These calculated values have been blurred a little, so none is exact.

Note that the approximate HSE06 binding energy Eb (neutral pair from neutral constituents, positive if bound) for C on Ge's site next to Ga on Ge's site in diamond-cubic Ge (Fd-3m) is 0.36 eV.
The approximate HSE06 result for the binding energy Eb (neutral pair from neutral constituents, positive if bound) of Ti_Si-Ge_Si in beta-Si₃N₄ (P6₃/m) is about -0.31 eV.
At the approximate HSE06 level, the binding energy Eb (neutral pair from neutral constituents, positive if bound) for Liᵢ-Fe_Ga in β-Ga₂O₃ (C2/m) is about 0.78 eV.
The binding energy Eb (neutral pair from neutral constituents, positive if bound) for Sr_Zr-C_O in monoclinic ZrO₂ (remark: the host may rearrange around Sr_Zr(0)), according to approximate HSE06, is 4.6 eV.
Evaluating the binding energy Eb (neutral pair from neutral constituents, positive if bound) for Hᵢ-Na_Zn in wurtzite ZnO (remark: a level of Na_Zn may be missing) with approximate HSE06 gives 4.3 eV.
The approximate HSE06 number for the binding energy Eb (neutral pair from neutral constituents, positive if bound) of Sb_Ge-Al_Ge in rutile GeO₂ is about 3.88 eV.
The value we adopt for the approximate HSE06 binding energy Eb (neutral pair from neutral constituents, positive if bound) of V_O-C_O in ferroelectric orthorhombic HfO₂ is about 3.1 eV.
Result for Sn_Ge-P_Ge in diamond-cubic Ge, approximate HSE06 level, binding energy Eb (neutral pair from neutral constituents, positive if bound): 0.01 eV.
Method: approximate HSE06; property: binding energy Eb (neutral pair from neutral constituents, positive if bound); structure: Liᵢ-Ga_Si in diamond cubic Si; value: about 1.82 eV.
Result for Ga on In's site next to Ti on In's site in bixbyite In2O3 (Ia-3), approximate HSE06 level, binding energy Eb (neutral pair from neutral constituents, positive if bound): -0.12 eV.
For a system consisting of N_O-La_Hf in HfO₂ (Pca2₁), the approximate HSE06 binding energy Eb (neutral pair from neutral constituents, positive if bound) is 1.50 eV.
Density functional theory with approximate HSE06 puts the binding energy Eb (neutral pair from neutral constituents, positive if bound) for V_Sr-Mg_Ti in tetragonal SrTiO₃ (remark: sensitive to the host's soft mode; the perfect host can distort, which the reference lacks; the host may rearrange around Mg_Ti–v_Sr(0); the host may rearrange around Mg_Ti(0); the host may rearrange around v_Sr(0)) at about 1.53 eV.
The approximate HSE06 binding energy Eb (neutral pair from neutral constituents, positive if bound) for P_Te-Al_Zn in sphalerite ZnTe is 2.53 eV.
Method: approximate HSE06; property: binding energy Eb (neutral pair from neutral constituents, positive if bound); structure: V_Si-P_Ge in zinc-blende Si₀.₅Ge₀.₅ (F-43m, an ordered alloy); value: about 1.83 eV.
As for Li_Zn-Cu_Zn in B4 ZnO (remark: a level of Li_Zn(0) may be missing; Li_Zn probably holds its hole too weakly here), the binding energy Eb (neutral pair from neutral constituents, positive if bound) with approximate HSE06 comes out at 1.0 eV.
For the binding energy Eb (neutral pair from neutral constituents, positive if bound) for Cl on O's site next to interstitial H in Cu2O (Pn-3m), the approximate HSE06 value is about 1.21 eV.
